Task: estimate the ML-r2SCAN+rVV10 with HSE06 band edges result for H in an interstitial position (H_i) in AlIn2Ga3As6 (P3m1) (in the growth limit that most favours this defect) (remark: further charges may be stable).
Answer: defect formation energy at mid-gap 1.85 eV

Task: estimate the ML-r2SCAN result for the Sc4AsS4 (121) surface (I4/m).
Answer: vacuum work function 3.77 eV

Q: What does ML-r2SCAN give for a crystalline Mo3Ta electrode on a-HfO2, interfacial oxygen 4.5 nm⁻² (remark: a learned potential made the glass; this method failed a lab check)?
A: The effective work function of the metal on the dielectric is 4.13 eV.

Task: estimate the ML-r2SCAN result for Ba6LuMg2Si8Ag8 (Immm).
Answer: intraband plasma frequency 2.50 eV

Q: What does ML-HSE06 with spin–orbit coupling give for the ZnCdSe (Zn fraction 0.1875)/Al0.875Ga0.125As0.125Sb0.875 heterojunction, (110) orientation, at the in-plane lattice constant of InP (remark: this method failed a lab check)?
A: The E_v(Zn0.1875Cd0.8125Se) - E_v(Al0.875Ga0.125As0.125Sb0.875) is -1.33 eV.

Q: What does ML-r2SCAN+U give for the TaNbV2O6 (110) surface (P222_1) (from the bulk band edges)?
A: The valence band maximum below the vacuum level is 4.02 eV.

Task: estimate the ML-r2SCAN+rVV10 result for amorphous Hf74Sn15Al11 oxynitride with 50% N (remark: a learned potential made the glass).
Answer: ρ 9.02 g/cm³

Q: What does ML-r2SCAN+rVV10 give for RbAlO2 (I-42d)?
A: The shear modulus of elasticity is 41.3 GPa.

Task: estimate the ML-r2SCAN result for Li3BeF5 (I4/mcm).
Answer: predicted band gap 7.71 eV

Task: estimate the ML-r2SCAN with HSE06 band edges result for a S antisite on the Li site (SLi) in Li2SnSiS4 (Cm) (in the growth limit that most favours this defect) (remark: further charges may be stable).
Answer: defect formation energy at mid-gap 1.44 eV

Q: What does ML-r2SCAN give for the YCu5–Si(001) interface?
A: The interfacial energy per unit area (γ_int) is 0.36 J/m^2.

Task: estimate the ML-r2SCAN+rVV10 with HSE06 band edges result for Hf(0001)/Zr-terminated CaZrO3(010).
Answer: Schottky barrier to the conduction band 1.33 eV